# ML estimates for possibly hypothetical materials

When orthorhombic Sm2UO6 [Immm, No. 71] is calculated with ML-r2SCAN shifted to the HSE06 gap (remark: 4f levels left out), the predicted onset above band gap is 0.37 eV. We ran ML-r2SCAN+rVV10 shifted to the HSE06 gap on S8H8ClCuN2 [P-1] and found that its predicted onset above band gap is 0.06 eV. When monoclinic KRh2OsBr8 [P2/m, No. 10] is calculated with ML-r2SCAN+rVV10 shifted to the HSE06 gap, the predicted onset above band gap is 0.09 eV. We ran ML-r2SCAN+rVV10 shifted to the HSE06 gap on trigonal KSrScCl6 [P-31c, No. 163] and found that its predicted onset above band gap is 0.04 eV. We ran ML-r2SCAN+U shifted to the HSE06 gap on Ti3RuO8 [Cm] and found that its predicted onset above band gap is 0.15 eV. When monoclinic KTlZnCl4 [P21, No. 4] is calculated with ML-r2SCAN shifted to the HSE06 gap + SOC, the predicted onset above band gap is 0.08 eV. We ran ML-r2SCAN shifted to the HSE06 gap on Cu2BeSiSe4 [P-1] and found that its predicted onset above band gap is 0.12 eV. We ran ML-r2SCAN shifted to the HSE06 gap on trigonal AlPtAsO6 [P-31c, No. 163] and found that its predicted onset above band gap is 0.16 eV. We ran ML-r2SCAN+rVV10 shifted to the HSE06 gap on NH4La(C2O4)2 [P21/c] and found that its predicted onset above band gap is 0.15 eV. When monoclinic K3Sr2PaTe6 [C2/m, No. 12] is calculated with ML-r2SCAN shifted to the HSE06 gap + SOC, the predicted onset above band gap is 0.17 eV. We ran ML-r2SCAN+rVV10 shifted to the HSE06 gap on monoclinic TlLuGeS3 [P21/m, No. 11] and found that its predicted onset above band gap is 0.27 eV. We ran ML-r2SCAN+rVV10 shifted to the HSE06 gap on Pd3(TeO3)2Br2 [C2/m] and found that its predicted onset above band gap is 0.38 eV.